{"compound": "La₄Nb₂V₁₀Ga₂Ni", "space_group": "Cmcm", "method": "ML-r2SCAN meta-GGA", "atomization energy per atom [eV/atom]": 4.64}
{"compound": "Sr₂ScAlSe₅", "space_group": "Cmc2₁", "method": "ML-r2SCAN+rVV10", "atomization energy per atom [eV/atom]": 4.74}
{"compound": "La₃Cu₂Zn₂Si₄", "space_group": "Immm", "method": "ML-r2SCAN meta-GGA", "atomization energy per atom [eV/atom]": 4.39}
{"compound": "Ti₂Fe₂Co₂GaAl", "space_group": "P4̄m2", "method": "ML-r2SCAN+rVV10", "atomization energy per atom [eV/atom]": 5.01}